# Values estimated by a neural network for real and hypothetical materials

1. Cu2Si3H3ClO6 [P-3m1]: ML-PBEsol+U (remark: without LO-TO splitting) highest optical phonon frequency at Γ 2555 cm^-1
2. AlP$_{1-x}$Sb$_{x}$ (x = 0.875)/GaAs$_{1-x}$Sb$_{x}$ (x = 0.9375) heterojunction (substrate: InAs(110)): ML-HSE06 + SOC (remark: this method failed a lab check) valence band offset E$_{v}$(AlP$_{0.125}$Sb$_{0.875}$) − E$_{v}$(GaAs$_{0.0625}$Sb$_{0.9375}$) -0.52 eV
3. Nb$_{2}$C(01$\bar{1}$1) covered by Ir(111): ML-r2SCAN+rVV10 (remark: this method failed a lab check) ideal work of separation 4.82 J m⁻²
4. Ba$_{4}$Be$_{2}$Sb$_{2}$S$_{3}$ [P$\bar{3}$m1], (0001) face: ML-r2SCAN+rVV10 ionisation energy 4.07 eV